{"formula": "Re(0001)–Sr-terminated SrHfO₃(010) (orthorhombic perovskite type) interface", "xc": "ML-r2SCAN+rVV10 with HSE06 band edges", "electron barrier height [eV]": 2.22}
{"formula": "Zn(0001) on NaTaO3(001) (orthorhombic perovskite structure)", "xc": "ML-r2SCAN+rVV10 with HSE06 band edges", "electron barrier height [eV]": 0.13}
{"formula": "In(101)–KCl(001) (rock salt type) interface", "xc": "ML-r2SCAN+rVV10 with HSE06 band edges", "electron barrier height [eV]": 2.68}
{"formula": "Ni(111)–ZnF₂(110) (rutile type) interface", "xc": "ML-r2SCAN+rVV10 with HSE06 band edges", "electron barrier height [eV]": 1.69}
{"formula": "W(110)–SrO-terminated SrTiO₃(001) (cubic perovskite type) interface", "xc": "ML-r2SCAN+rVV10 with HSE06 band edges", "electron barrier height [eV]": 0.05}
{"formula": "NiAl(110)–LaInO₃(100) (orthorhombic perovskite type) interface", "xc": "ML-r2SCAN+rVV10 with HSE06 band edges", "electron barrier height [eV]": 1.23}
{"formula": "Nb(110)–LaGaO₃(010) (orthorhombic perovskite type) interface", "xc": "ML-r2SCAN+rVV10 with HSE06 band edges", "electron barrier height [eV]": 1.98}
{"formula": "Cd(0001)–Bi₂O₃(010) (bismite type) interface", "xc": "ML-r2SCAN+rVV10 with HSE06 band edges", "electron barrier height [eV]": 1.03}
{"formula": "CuAu(101)–SrO(110) (rock salt type) interface", "xc": "ML-r2SCAN+rVV10 with HSE06 band edges", "electron barrier height [eV]": 2.11}
{"formula": "Cu(001)–ScPO₄(100) (zircon type) interface", "xc": "ML-r2SCAN+rVV10 with HSE06 band edges", "electron barrier height [eV]": 1.96}
{"formula": "Mo(110)–SrF₂(111) (fluorite type) interface", "xc": "ML-r2SCAN+rVV10 with HSE06 band edges", "electron barrier height [eV]": 2.86}
{"formula": "NiAl(110)–ZnTiO₃(0001) (ilmenite type) interface", "xc": "ML-r2SCAN+rVV10 with HSE06 band edges", "electron barrier height [eV]": 1.32}